* Mg9V6SiNi2 in Cc: ML-DFT-r2SCAN reflectivity for light of wavelength 633 nm 58.1 %
* LaAl2VRhW in P2: ML-DFT-r2SCAN minimum unscreened plasma energy over polarizations 2.16 eV
* I4/mmm La2O2Te(101) on I4/mmm Sr4As2O(101): ML-r2SCAN+rVV10 with HSE06 band edges band offset CBM(La2O2Te) − CBM(Sr4As2O) 0.32 eV
* N5CrFe2 in Cmcm: ML-DFT-r2SCAN reflectivity for light of wavelength 550 nm 49.2 %
* FrCs3Ag2Au2Cl12 in P4/nmm: ML-r2SCAN+rVV10 m*_DOS (electrons) 1.43 m_0
* ordered SrAl0.5Ga1.5 in P-6m2: ML-DFT-r2SCAN C12 30 GPa
* LaYAl2Pt4 in I-4m2: ML-DFT-r2SCAN lowest Drude plasma frequency 2.92 eV
* CoIr5 in Cmmm: ML-DFT-r2SCAN solar absorptance αs (opaque) 23.5 %
* Ba3SrNb8O24 in Cmc21: ML-r2SCAN shifted to the HSE06 gap optical birefringence (λ → ∞) 0.053
* cesium aluminum tungstate in P-3m1: ML-DD-r2SCANH with spin-orbit coupling energy by which the lowest direct gap exceeds the band gap with the DD-r2SCANH functional 0.032 eV
* Pb2Ho2O7 in Fd-3m: ML-DFT-HSE06 (remark: 4f levels left out) estimated Eg (with SOC) 2.32 eV
* VCuNiAsRh in Pnma: ML-DFT-r2SCAN reflectivity for light of wavelength 650 nm 56.1 %
* Sr3Al6Ga4Ir6S2 in P3m1: ML-DFT-r2SCAN VLT (10 nm film) 33.2 %
* Cd5HgTe5Se in R3: ML-r2SCAN and r2SCAN+rVV10 highest polar LO phonon frequency 180 cm⁻¹
* HfCo2B6 in P6/mmm: ML-DFT-r2SCAN absorption cross section per unit volume of a small sphere in water from 700 to 1350 nm 4.95 μm²/μm³
* Ba2ScAg3Bi4 in P-4m2: ML-r2SCAN+rVV10 absorption cross section per unit volume of a small sphere in water from 400 to 700 nm 14.7 μm²/μm³
* V3B4(001)/InGaN2(010) [wurtzite (10-10)] junction: ML-r2SCAN+rVV10 shortest interatomic distance across the interface 1.88 Å
* W2MoSe6 in P-6m2, Ir on W's site: ML-r2SCAN+rVV10 with HSE06 band edges (remark: further charges may be stable) (0/-1) defect level below the bottom of the conduction band 0.70 eV
* K2NaGaSb2 in Ibam: ML-r2SCAN+rVV10 volume 31.9 Å^3/atom
* La3SbBr12 in R-3, at T = 300 K: ML-r2SCAN+rVV10 κ-weighted median phonon relaxation time 5.6 ps
* LuGa3As4 in P63mc: ML-r2SCANh, of the electrons alone, at long wavelengths n_max − n_min 0.062
* CsBaTlInPS6 in P1: ML-r2SCAN with spin–orbit coupling conduction band spin splitting parameter αc 0.1848 eV Å
* PdMnNi2 in R-3m: ML-DFT-r2SCAN √⟨v_F²⟩ 4.88 ×10⁵ m/s
* Li2CoBr4 in I-42m: ML-r2SCAN+U+rVV10 hole effective mass in the ab plane 3.8 m_0